K3Ti6Te6Pb6O7 (space group P4mm) / ML-r²SCAN+rVV10 / formation energy: -1.7 eV per atom